Estimates for ideal, clean interfaces

{"compound": "CaIn₂P₂(0001)/MgTe₂O₅(010) interface", "method": "ML-predicted r2SCAN+rVV10", "ideal work of separation (W_sep) [J/m2]": 0.94}
{"compound": "P-3m1 TiTe2(0001) on P-3m1 Ta2C(0001)", "method": "ML-predicted r2SCAN+rVV10", "ideal work of separation (W_sep) [J/m2]": 1.84}
{"compound": "BeS(110)/BaSe(100) interface", "method": "ML-predicted r2SCAN+rVV10", "ideal work of separation (W_sep) [J/m2]": 0.35}
{"compound": "MgGeN₂(100)/CsICl₂(112̄0) interface", "method": "ML-predicted r2SCAN+rVV10", "ideal work of separation (W_sep) [J/m2]": 0.75}
{"compound": "CuAl(112̄)/TiRe(100) interface", "method": "ML-predicted r2SCAN+rVV10", "ideal work of separation (W_sep) [J/m2]": 4.35}
{"compound": "Fm-3m Pb(100) on P-421m AgYTe2(001)", "method": "ML-predicted r2SCAN+rVV10", "remark": "this method failed a lab check: work of separation", "ideal work of separation (W_sep) [J/m2]": 0.46}
{"compound": "PaIr₃(100)/YGe(001) interface", "method": "ML-predicted r2SCAN+rVV10", "ideal work of separation (W_sep) [J/m2]": 3.92}
{"compound": "ScGe(001)/LaMg(111) interface", "method": "ML-predicted r2SCAN+rVV10", "ideal work of separation (W_sep) [J/m2]": 1.92}
{"compound": "F-43m AlSb(110) on I41/a AgTcO4(101)", "method": "ML-predicted r2SCAN+rVV10", "ideal work of separation (W_sep) [J/m2]": 1.05}
{"compound": "TmMg(100)/BaTiF₆(101̄0) interface", "method": "ML-predicted r2SCAN+rVV10", "remark": "this method failed a lab check: work of separation", "ideal work of separation (W_sep) [J/m2]": 2.1}
{"compound": "P63/m Ti3Se4(10-10) on Pm-3m LaMg(110)", "method": "ML-predicted r2SCAN+rVV10", "ideal work of separation (W_sep) [J/m2]": 1.62}
{"compound": "Fd-3m C(111) on Pnma LaYO3(001)", "method": "ML-predicted r2SCAN+rVV10", "ideal work of separation (W_sep) [J/m2]": 1.66}